To the reader: each result here is what a machine-learned model estimates the named functional would give, not a calculation or measurement. Some random noise has been added.

[ML-estimated r²SCAN] The interfacial dopant segregation energy for sodium (bcc) on germanium (110) with substitutional Sb on the Ge site at the interface (remark: an idealized interface) is -1.39 eV.
ML-estimated r²SCAN solute segregation energy (energy with the dopant at its preferred interface site less that with it in the semiconductor) for a single Be atom replacing Si at the interface that silicon (111) forms with erbium bismuthide (remark: an idealized interface): -1.67 eV.
The short answer is that the ML-estimated r²SCAN segregation energy (final minus initial energy as the dopant leaves the semiconductor interior for the best interface site) for B at an interstitial site at the interface of pentaniobium trisilicide on germanium (111) (remark: an idealized interface) is -2.6 eV.
Here the interfacial segregation energy for one In atom in place of a host Si atom in the interfacial region of Sc₃Si₅ (AlB2 type with ordered vacancies)/SiGe (110) (remark: an idealized interface) is given by ML-estimated r²SCAN as -1.35 eV.
Note that the ML-estimated r²SCAN dopant segregation energy (best interface site relative to the semiconductor interior, negative if the interface is preferred) for the Be-on-Si substitution at the junction of BaGe₆ (relaxed from COD 4341768) and silicon (110) (remark: an idealized interface) is -0.86 eV.
In this work, the segregation energy for one Mg atom in place of a host Si atom sitting between the gallium film and the silicon (001) surface (remark: an idealized interface) at the ML-estimated r²SCAN level is about -2.2 eV.
The ML-estimated r²SCAN data give the segregation energy (dopant energy at the best interface site minus that inside the semiconductor) for one Nb atom in an interstitial position at the boundary between SiGe (110) and a film of thulium (remark: an idealized interface) as -2.2 eV.
With the ML-estimated r²SCAN functional, the segregation energy for interstitial Pt at the interface of tungsten on silicon (111) (remark: an idealized interface) works out to -2.13 eV.
The best-site segregation energy (interface minus semiconductor interior) that ML-estimated r²SCAN assigns to the Ru interstitial at the plane of contact between Y₀.₉Hf₀.₁O₁.₅₅ and SiGe₃ (001) (remark: an idealized interface; a learned potential made the glass) is about -0.4 eV.
For an extra Pt atom between lattice sites at the buried interface of Er₃Si₅-covered silicon (110) (remark: an idealized interface), the ML-estimated r²SCAN dopant segregation energy is -3.3 eV.
System: the Fe_i defect sitting between the Ir₂Si film and the silicon (110) surface (remark: an idealized interface); functional: ML-estimated r²SCAN; segregation energy per atom (most stable interface position minus a position inside the semiconductor): -1.6 eV.
Entry for one Se atom in place of a host Si atom located at the SiGe (001)/nickel disilicide boundary (remark: an idealized interface): ML-estimated r²SCAN interfacial segregation energy (energy at the preferred interface site, taking the semiconductor interior as zero) = -1.4 eV.
